C11H9Cl2NO2 [#2] was studied in ML-r2SCAN+rVV10 shifted to the HSE06 gap, where its refractive index at 589 nm equals 1.87.

Within ML-r2SCAN+U shifted to the HSE06 gap, Zn3Ni(OH)6Br2 [#166] is found to have a refractive index at 589 nm of 1.78.

AgInGe2Se6 [#15] was studied in ML-r2SCAN+rVV10 shifted to the HSE06 gap, where its refractive index at 589 nm equals 3.27.

RbBiCl14 [#1] was studied in ML-r2SCAN+rVV10 shifted to the HSE06 gap, where its refractive index at 589 nm equals 1.97.

GeWMoO6 [#7] was studied in ML-r2SCAN+U shifted to the HSE06 gap, where its refractive index at 589 nm equals 2.66.

Within ML-r2SCAN shifted to the HSE06 gap, CaZn3S4 [#194] is found to have a refractive index at 589 nm of 2.38.

Within ML-r2SCAN+rVV10 shifted to the HSE06 gap, K3CeSc2S6 [I-4] is found to have a refractive index at 589 nm of 2.13.

Sc2CrS3N6 [Cm] was studied in ML-r2SCAN+rVV10 shifted to the HSE06 gap, where its refractive index at 589 nm equals 2.94.

TmPbO3 [P63cm] was studied in ML-r2SCAN+U shifted to the HSE06 gap, where its refractive index at 589 nm equals 2.39.

Within ML-r2SCAN shifted to the HSE06 gap, Na2OsF7 [#186] is found to have a refractive index at 589 nm of 1.54.

Within ML-r2SCAN+rVV10 shifted to the HSE06 gap, P12H12BBrCdN8 [#85] is found to have a refractive index at 589 nm of 2.16.

Within ML-r2SCAN shifted to the HSE06 gap, Ba4GaON3 [#61] is found to have a refractive index at 589 nm of 2.61.

RaMo2TeO9 [#4] was studied in ML-r2SCAN shifted to the HSE06 gap, where its refractive index at 589 nm equals 2.19.

C15H16BrNO3 [P21] was studied in ML-r2SCAN+rVV10 shifted to the HSE06 gap, where its refractive index at 589 nm equals 1.77.

Within ML-r2SCAN shifted to the HSE06 gap + SOC, Pb2CdBr6 [#12] is found to have a refractive index at 589 nm of 2.33.

Sc(SH)S [Pm] was studied in ML-r2SCAN+rVV10 shifted to the HSE06 gap, where its refractive index at 589 nm equals 2.55.

RbMgBr3 [P63/mmc] was studied in ML-r2SCAN+rVV10 shifted to the HSE06 gap, where its refractive index at 589 nm equals 1.79.

Within ML-r2SCAN shifted to the HSE06 gap, Ca10Sn9As8P12 [C2/c] is found to have a refractive index at 589 nm of 4.04.

Within ML-r2SCAN shifted to the HSE06 gap, La6FeSn2S14 [#143] is found to have a refractive index at 589 nm of 2.48.

Within ML-r2SCAN+rVV10 shifted to the HSE06 gap, SrSiTeO6 [#149] is found to have a refractive index at 589 nm of 1.78.

Within ML-r2SCAN shifted to the HSE06 gap, Mg2Ba3CrS8 [#11] is found to have a refractive index at 589 nm of 2.29.

Within ML-r2SCAN+rVV10 shifted to the HSE06 gap, ThSe2 [P-3m1] is found to have a refractive index at 589 nm of 2.78.

K2LiAlAs2 [P31m] was studied in ML-r2SCAN+rVV10 shifted to the HSE06 gap, where its refractive index at 589 nm equals 2.97.

Sn10H11N3OS [P-1] was studied in ML-r2SCAN+rVV10 shifted to the HSE06 gap, where its refractive index at 589 nm equals 3.24.

ZnSiS3 [#11] was studied in ML-r2SCAN+rVV10 shifted to the HSE06 gap, where its refractive index at 589 nm equals 2.32.

Mo6W4Se4O19 [P21/m] was studied in ML-r2SCAN+U shifted to the HSE06 gap, where its refractive index at 589 nm equals 2.95.

Within ML-r2SCAN shifted to the HSE06 gap, InTa4N7 [#31] is found to have a refractive index at 589 nm of 3.48.

Within ML-r2SCAN+rVV10 shifted to the HSE06 gap, KBaNbS4 [#11] is found to have a refractive index at 589 nm of 2.37.

Within ML-r2SCAN+rVV10 shifted to the HSE06 gap, CsYSe2 [R-3m] is found to have a refractive index at 589 nm of 2.38.

LuMgAlF8 [Cm] was studied in ML-r2SCAN shifted to the HSE06 gap, where its refractive index at 589 nm equals 1.41.

CaBi2AlO6 [#146] was studied in ML-r2SCAN shifted to the HSE06 gap, where its refractive index at 589 nm equals 2.52.

Within ML-r2SCAN+rVV10 shifted to the HSE06 gap, Cs5PaO5 [#12] is found to have a refractive index at 589 nm of 1.93.